Estimates for ideal, clean interfaces

SrSi6N8(010) [Imm2] on scandium oxysulfide (0001) [P63/mmc]
functional: surrogate r2SCAN+rVV10
separation work: 2.14 J/m2

I4/mmm NbGa3(001) on P-3m1 Tm2O2S(0001)
functional: surrogate r2SCAN+rVV10
remark: this method failed a lab check: work of separation
separation work: 1.4 J/m2

P42/nmc Nb4O5(100) on P4/mmm FeNi(101)
functional: surrogate r2SCAN+rVV10
separation work: 3.2 J/m2

indium tantalate (010) [P2/c] on NaRhO2(0001) [R-3m]
functional: surrogate r2SCAN+rVV10
separation work: 1.12 J/m2